ML-r²SCAN predicts that BiAuS₂ [R-3m, #166] has a r2SCAN high-frequency relative permittivity of 8.6.

an ML model of a learned potential predicts that amorphous (In₂O₃)₀.₅₆₁(Y₂O₃)₀.₃₀₈(SiO₂)₀.₁₃₁ has a ρ of 4.84 g/cm^3.

ML-r²SCAN predicts that Nb6C5 on InGaP2(001) has an interface energy of 0.73 J/m².

ML-r2SCAN+D3 gives amorphous Ga₂₄Ge₂₃Si₇Se₄₆ (remark: a learned potential made the glass) an estimated electronic band gap ignoring tail states of 1.64 eV.

ML-r2SCAN+rVV10 with HSE06 band edges gives NiAl(110)/SrCaSi(001) (remark: this method failed a lab check) an n-type SBH of 0.48 eV.

ML-r²SCAN gives SrZnF₄ [Cmc2₁, #36] a bulk elastic modulus of 69 GPa.

ML-r2SCAN with HSE06 band edges predicts that c-BN(001) contacted by YPt₃ (remark: this method failed a lab check) has an n-type SBH of 3.89 eV.

ML-r2SCAN with HSE06's shift predicts that amorphous Ge₃₄Sb₃₅Se₃₁ (remark: a learned potential made the glass; this method failed a lab check) has an estimated Tauc-plot optical bandgap of 0.37 eV.

ML-r2SCAN+rVV10 predicts that the (010) surface of CaGa2S4 [Cccm] has a γ_surf of 0.56 J/m².

ML-r²SCAN gives the a-HfO₂–crystalline Ti₃ScN₄ interface, with 2 O/nm² at the interface (remark: a learned potential made the glass) an unrelaxed work of separation of 3.42 J/m².

ML-r2SCAN+U predicts that CaCd₄O₅ [I4/m, #87] (T/K = 300) has a monoisotopic lattice thermal conductivity of 7.4 W/m·K.

ML-r²SCAN gives CaBa₂F₈ [I422, #97] (remark: without LO-TO splitting) a top zone-centre optical mode of 406 1/cm.